Read every value below as a machine-learned estimate of what the stated method would give, not as a calculation or measurement. Some random noise has been added.

In this work, the work of separation (relaxed separated slabs minus the joined interface, per unit area, with the impurity on its preferred side) for a layer of Al(111) on a substrate of tetragonal zirconia-type HfO2(001) with boron at 2/3 monolayer coverage sandwiched between them (remark: not checked against measurements) at the surrogate r2SCAN level is 1.1 J/m^2.
The surrogate r2SCAN+rVV10 impurity-modified work of separation for the Au(001)/VN(110) interface after the addition of 12.7 atoms of sulfur per square nanometre (remark: this method has passed no lab check, and failed one on pairs that react) is 0.8 J/m^2.
Here the interface segregation energy for a single zinc atom replacing Si where Hf4CuSi4 meets SiGe(110) (remark: an idealized interface) is given by surrogate r2SCAN as about -1.18 eV.
Estimated relaxed work of separation (cost per unit area of detaching the film, with the impurity on the more favourable face) for the Nb(110)/TiAl-terminated Ti3AlC(111) interface after the addition of 7.2e14 atoms/cm² of sulfur (remark: not checked against measurements) (surrogate r2SCAN): 2.4 J/m^2.
Applied to Au(001) on TaB(101) with sulfur at a coverage of 1 ML where the two meet (remark: this method has passed no lab check, and failed one on pairs that react), surrogate r2SCAN+rVV10 gives the work of separation (relaxed, with the impurity staying on whichever surface gives the lower energy) as about 0.6 J/m^2.
In surrogate HSE06, the pair binding energy for neutral defects (> 0 is attractive) associated with antimony at the oxygen position neighboring vanadium in an interstitial position in hexagonal lanthanum oxide (P-3m1) is 3.50 eV.
Note that the surrogate r2SCAN+rVV10 relaxed work of separation for Au(111) on MoC(10-10) with 1 ML of nitrogen between them (remark: this method has passed no lab check, and failed one on pairs that react) is 0.23 J/m^2.
According to surrogate r2SCAN, the segregation energy per atom (most stable interface position minus a position inside the semiconductor) for the Zn_Si substitutional defect at the amorphous Al0.6Ti0.4O1.7/Si(001) interface (remark: an idealized interface; a learned potential made the glass) equals -0.1 eV.
According to surrogate r2SCAN+rVV10, the relaxed separation energy per unit area for Rh(001) in contact with SnO2(110) across an interface containing 1.2e15 atoms/cm² of magnesium (remark: this method failed a lab check: a work of adhesion's change between two substrates) equals 2.7 J/m^2.
For a pair made of a substitutional Cd impurity at the Si site and a substitutional H impurity at the Ge site (Cd_Si–H_Ge) in zinc blende SiGe (F-43m, ordered alloy), surrogate HSE06 gives the binding energy (positive if they attract) (between neutral defects) as 1.76 eV.
Using surrogate r2SCAN, we find that the dopant segregation energy for zinc at an interstitial site placed at the amorphous HfO1.22N0.52-on-SiGe(001) interface (remark: an idealized interface; a learned potential made the glass) is about -1.50 eV.
